A fitted model's guesses for possibly hypothetical materials (not calculations)

tetragonal HgRh5Sn6 (space group #123) | ML-r²SCAN | shear modulus of elasticity: 30.6 GPa
orthorhombic Al2MgS4 (space group #63), Mg self-interstitial, in the growth that favours it most | ML-r2SCAN with HSE06 band edges (remark: further charges may be stable) | midgap formation energy: 0.57 eV
A15 Mo, La at infinite dilution | ML-r²SCAN | heat of solution ΔH_sol from the pure element: 3.66 eV
trigonal AlKSc (space group #156) | ML-HSE | predicted electronic band gap: 0.00 eV
amorphous TiO2-doped TeO2 (19 mol% TiO2) | ML-r2SCAN+rVV10 (remark: a learned potential made the glass) | mass density (ρ): 5.29 g/cm³
trigonal GaOTe2Y(10-13) slab (space group #162) | ML-r²SCAN | surface energy per unit area: 0.31 J/m2
amorphous SiO2/HfO2 with a mixed-oxide dipole layer (50% Lu, 50% Pr) | ML-r²SCAN (remark: a learned potential made the glass; this method failed a lab check; the HfO2 is largely crystalline) | ΔVth: -0.432 V
orthorhombic AuBaGa3(011) slab (space group #63) | ML-r²SCAN | workfunction: 3.54 eV
Fm-3m SrF2(110) on I-42d CuInTe2(110) | ML-r2SCAN+rVV10 with HSE06 band edges | valence-band offset (SrF2 minus CuInTe2): -5.27 eV
triclinic Bi2CoO13Sb3 (space group #2) | ML-r²SCAN (remark: without LO-TO splitting) | top zone-centre optical mode: 740 cm⁻¹
P6/mmm VB2(10-12) on P21/m TiS3(10-1), fit 2 | ML-r2SCAN+rVV10 (remark: this method failed a lab check) | interface separation energy: 2.82 J/m2
rhombohedral Am2O12V3 (space group #148) | ML-HSE | CBM effective mass: 9.3 m_0
monoclinic Al16Cu16OS15Se16(21-1) slab (space group #5) | ML-r²SCAN | surface energy per unit area: 0.54 J/m2
orthorhombic AlBa3P3 (space group #64), Ba vacancy migration, ion charge: 3, path: the easiest | ML-r2SCAN+rVV10 on a learned potential's paths | migration barrier: 0.84 eV
β-Al1.25In0.5Ga0.25O3/β-Al0.75In0.5Ga0.75O3 on β-Al0.5Ga1.5O3(−201) | an ML model of a dielectric-dependent hybrid + SOC (remark: this method failed a lab check) | conduction-band offset (β-Al0.75In0.5Ga0.75O3 minus β-Al1.25In0.5Ga0.25O3): -0.43 eV
rhombohedral Ag2LaNdSe4 (space group #146), Ag diffusing interstitially, ion charge: 1, path: the easiest | ML-HSE06 on a learned potential's paths | migration barrier: 0.25 eV
a-Se60Sb32S6La2 | ML-HSE (remark: a learned potential made the glass) | predicted gap without tail states: 1.53 eV
hexagonal Mo4N7Pt2Ti3 (space group #186) | ML-r²SCAN | resistivity ρ at 300 K: 56 micro-ohm cm
cubic Ca3BiN(100) with a cubic RbBr(100) overlayer | ML-r2SCAN+rVV10 with HSE06 band edges | valence-band offset (RbBr minus Ca3BiN): -5.29 eV
triclinic Be3Cd2SSe4 (space group #1) | ML-DD-r2SCANH with spin-orbit coupling | predicted electronic band gap: 3.70 eV
KScP2Se7 (space group C2), interstitial K, in the growth that favours it most | ML-r2SCAN+rVV10 with HSE06 band edges (remark: further charges may be stable) | midgap formation energy: 1.38 eV
trigonal CdAs2O6(10-12) with a hexagonal AgAlO2(11-20) overlayer | ML-r2SCAN+rVV10 with HSE06 band edges | valence-band offset (AgAlO2 minus CdAs2O6): 1.99 eV
monoclinic La7NiRh4(201) slab (space group #8) | ML-r²SCAN | workfunction: 2.59 eV
monoclinic Cu2SiSe3(010) with a cubic CdSe(110) overlayer | ML-r2SCAN+rVV10 with HSE06 band edges | valence-band offset (CdSe minus Cu2SiSe3): -0.81 eV
GaP (space group F-43m), O on P's site | ML-DD-RSH-CAM (remark: further charges may be stable) | (+/0) defect level above the top of the valence band: 1.31 eV
cubic Cu3Au(110) on top of trigonal Sm2O2S(01-11) | ML-r2SCAN+rVV10 with HSE06 band edges (remark: this method failed a lab check; 4f levels left out) | electron Schottky barrier: 1.32 eV
monoclinic BrI4Mn2Rb(010) slab (space group #14) | ML-r²SCAN | E_vac − E_VBM: 5.98 eV
1L GaTe contacted by AuAl2(111) | ML-r2SCAN+rVV10 with HSE06 band edges (remark: this method failed a lab check) | electron Schottky barrier: 0.56 eV
NbMn2Ga5 (space group I4/mmm) | ML-r²SCAN | plasma frequency: 3.60 eV
hexagonal BN (space group #186), B-on-N antisite | ML-HSE (remark: further charges may be stable) | (0/-) defect level above the top of the valence band: 2.36 eV
trigonal BaHfO4Rb2 (space group #149) | ML-r2SCAN+rVV10 | shear modulus of elasticity: 20.7 GPa
cubic Fe3Ir13 (space group #229) | ML-r²SCAN | predicted electronic band gap: 0.00 eV